Surrogate-model predictions

| compound | symmetry | case | functional | migration barrier [eV] |
|---|---|---|---|---|
| CaF$_2$ (calcium difluoride) | Fm-3m, cubic | V$_{Ca}$-mediated Nb$_{Ca}$ diffusion, fluorite-type, doubly negative | surrogate r2SCAN | 2.29 |
| ZrO$_2$ (zirconium(IV) oxide) | P4$_2$/nmc, tetragonal | C$_{i}$ migration, tetragonal, doubly negative | surrogate HSE06 | 1.59 |
| WSe$_2$ (tungsten(IV) selenide) | P6$_3$/mmc, hexagonal | Ge$_{i}$ migration, bulk 2H, doubly negative | estimated r2SCAN | 1.27 |
| BN | F-43m | Be migration by the interstitial mechanism, zinc-blende, charge +2 | estimated r2SCAN | 1.19 |
| GaAs (gallium monoarsenide) | - | V$_{Ga}$-mediated Nb$_{Ga}$ diffusion, doubly negative | ML-estimated r2SCAN | 2.06 |
| YOF (yttrium oxide fluoride) | R-3m, rhombohedral | Hf$_{i}$ migration, rhombohedral, singly positive | surrogate r2SCAN | 1.85 |
| InP | F-43m | Al migration by the interstitial mechanism, zinc-blende, charge +3 | ML-predicted HSE06 | 1.48 |
| InGaZnO$_4$ (indium gallium zinc oxide) | P2/m, monoclinic | interstitial vanadium diffusion, ordered crystalline, doubly positive | ML-estimated r2SCAN | 1.16 |
| YF$_3$ (yttrium(III) fluoride) | Pnma, orthorhombic | As$_{i}$ migration, orthorhombic, singly negative | surrogate r2SCAN | 0.71 |
| Y$_2$O$_3$ (yttrium sesquioxide) | Ia-3, cubic | V$_{Y}$-mediated Cu$_{Y}$ diffusion, bixbyite, net charge -4 | ML-r2SCAN | 2.26 |
| Sc$_2$O$_3$ (scandium sesquioxide) | Ia-3, cubic | V$_{Sc}$-mediated Be$_{Sc}$ diffusion, bixbyite, net charge -4 | surrogate HSE06 | 1.99 |
| SiC (carborundum) | F-43m, cubic | V$_{Si}$-mediated I$_{Si}$ diffusion, 3C, singly negative | ML-predicted r2SCAN | 4.53 |
| Cu | Fm-3m | Sr migration by the vacancy mechanism, fcc, on Cu's site, paired with a vacancy of Cu | surrogate r2SCAN | 1.16 |
| La2O3 | P-3m1 | Co migration by the interstitial mechanism, hexagonal, charge +2 | ML-r2SCAN | 0.94 |
| GaSb | F-43m | Ca migration by the vacancy mechanism, zinc-blende, on Ga's site, paired with a vacancy of Ga, charge -4 | surrogate r2SCAN | 2.15 |
| CdTe (cadmium(II) telluride) | - | Ar$_{i}$ migration, net charge 0 | ML-r2SCAN | 0.77 |
| Si$_2$N$_2$O (disilicon dinitride oxide) | Cmc2$_1$, orthorhombic | V$_{N}$-mediated Cl$_{N}$ diffusion, orthorhombic, triply positive | ML-predicted r2SCAN | 4.38 |
| Si3N4 | P63/m | C migration by the interstitial mechanism, β-phase, charge -2 | surrogate r2SCAN | 1.02 |
| BeO (beryllium monoxide) | P6$_3$mc, hexagonal | As$_{i}$ migration, wurtzite, triply positive | ML-predicted r2SCAN | 2.22 |
| Ga$_2$O$_3$ (gallium sesquioxide) | C2/m, monoclinic | V$_{O}$-mediated I$_{O}$ diffusion, β-phase, singly positive | ML-predicted r2SCAN | 3.74 |
| TaN | P-6m2 | W migration by the vacancy mechanism, WC-type, on N's site, paired with a vacancy of N | ML-predicted r2SCAN | 5 |
| C (carbon) | Fd-3m, cubic | V$_{C}$-mediated Sb$_{C}$ diffusion, diamond-cubic, doubly negative | surrogate r2SCAN | 8.94 |
| TiO2 | I41/amd | Si migration by the interstitial mechanism, anatase, charge 0 | ML-predicted HSE06 | 1.27 |
| MoS2 | P63/mmc | Ca migration by the interstitial mechanism, bulk 2H, charge +2 | ML-predicted r2SCAN | 1.42 |